{"compound": "Ba2MgSi2O7", "space_group": "P-421m", "system": "Mg and Si on each other's sites, charge: 0", "method": "ML-r²SCAN", "E_f (close antisite pair) [eV]": 2.77}
{"compound": "SrGe2C6", "space_group": "P-31m, trigonal", "system": "interchange of one Ge atom and one Sr atom, charge: 0", "method": "ML-r²SCAN", "E_f (close antisite pair) [eV]": 5.38}
{"compound": "Mg3Rh3Ge", "space_group": "R-3m, rhombohedral", "system": "interchange of one Ge atom and one Rh atom, charge: 0", "method": "ML-r²SCAN", "E_f (close antisite pair) [eV]": 1.83}
{"compound": "Tm5Si3C", "space_group": "P6_3/mcm, hexagonal", "system": "interchange of one Tm atom and one Si atom, charge: 0", "method": "ML-r²SCAN", "E_f (close antisite pair) [eV]": 4.29}